- Li$_{2}$HgGeTe$_{3}$S (Cm): ML-r²SCAN estimated band gap E$_{g}$ 1.01 eV
- Ni$_{5}$Rh$_{2}$Ir (I4/mmm): ML-r²SCAN estimated band gap E$_{g}$ 0.00 eV
- AsSr$_{2}$WRu$_{4}$ (Fd$\bar{3}$m): ML-r²SCAN estimated band gap E$_{g}$ 0.00 eV
- Pd$_{5}$Ag$_{2}$ (C2/m): ML-r²SCAN estimated band gap E$_{g}$ 0.00 eV